Estimated by a model fitted to DFT

- Bi$_{2}$Te$_{3}$(0001)/Li$_{2}$Te(111): surrogate r2SCAN+rVV10 interface separation energy 0.36 J/m2
- BaAg$_{2}$(011)/tetragonal YSi$_{2}$(101): surrogate r2SCAN+rVV10 interface separation energy 1.3 J/m2
- NbB$_{2}$(10-11)/Sb(0001): surrogate r2SCAN+rVV10 interface separation energy 0.92 J/m2
- Zr(0001) on LiCl(110) (rock salt structure): surrogate r2SCAN+rVV10 (remark: this method failed a lab check: a work of adhesion's change between two substrates) work of interfacial separation per unit area 0.86 J/m2
- Al(111)/SiC(10−10) (4H structure): surrogate r2SCAN+rVV10 (remark: this method failed its lab check) work of interfacial separation per unit area 2.6 J/m2
- Pd$_{4}$S(001)/TiAl(110): surrogate r2SCAN+rVV10 interface separation energy 4.33 J/m2
- Nb$_{3}$Sn(110)/RbI(100): surrogate r2SCAN+rVV10 (remark: this method failed a lab check: work of separation) interface separation energy 0.58 J/m2
- Zr$_{3}$AlN(001)/RuP$_{2}$(010): surrogate r2SCAN+rVV10 (remark: this method failed a lab check: work of separation) interface separation energy 2.91 J/m2
- Y$_{5}$Si$_{3}$(10-10)/MnO$_{2}$(110): surrogate r2SCAN+rVV10 (remark: this method failed a lab check: work of separation) interface separation energy 3.82 J/m2
- NiGe(101)/TiRe(110): surrogate r2SCAN+rVV10 interface separation energy 4.29 J/m2
- Pb(111)/B-terminated Mo$_{2}$B(001) (CuAl2 structure): surrogate r2SCAN+rVV10 (remark: this method has passed no lab check, and failed one on pairs that react) work of interfacial separation per unit area 1.6 J/m2
- Ag(110)/CaCN$_{2}$(11-20): surrogate r2SCAN+rVV10 (remark: this method failed a lab check: work of separation) interface separation energy 0.71 J/m2
- LaNbO$_{4}$(110)/Rb$_{2}$O(100): surrogate r2SCAN+rVV10 interface separation energy 1.3 J/m2
- Ag$_{3}$PS$_{4}$(010)/tetragonal ZrO$_{2}$(101): surrogate r2SCAN+rVV10 interface separation energy 0.65 J/m2
- Hf$_{3}$Al$_{3}$C$_{5}$(0001)/NaHF$_{2}$(01-12): surrogate r2SCAN+rVV10 (remark: this method failed a lab check: work of separation) interface separation energy 1.08 J/m2
- SrGd$_{2}$O$_{4}$(001)/InP(110): surrogate r2SCAN+rVV10 interface separation energy 0.74 J/m2
- CsAu(110)/Li$_{3}$N(10-10): surrogate r2SCAN+rVV10 interface separation energy 0.44 J/m2
- PtSi(100)/YbSi$_{2}$(11-20): surrogate r2SCAN+rVV10 interface separation energy 2.36 J/m2
- tetragonal YSi$_{2}$(103)/RuAl(110): surrogate r2SCAN+rVV10 interface separation energy 3.31 J/m2
- Cd(0001)/Pt-terminated PtCoO$_{2}$(0001) (delafossite structure): surrogate r2SCAN+rVV10 (remark: this method has passed no lab check, and failed one on pairs that react) work of interfacial separation per unit area 3.38 J/m2
- Ag(100)/hexagonal Co(0001): surrogate r2SCAN+rVV10 interface separation energy 2.66 J/m2
- P63/mmc TaS2(0001) on Pm-3m HfIr3(100): surrogate r2SCAN+rVV10 interface separation energy 2.81 J/m2
- Pd$_{7}$Se$_{4}$(010)/Nb$_{2}$Se(001): surrogate r2SCAN+rVV10 interface separation energy 1.65 J/m2
- NiAl(110)/In(101): surrogate r2SCAN+rVV10 interface separation energy 1.79 J/m2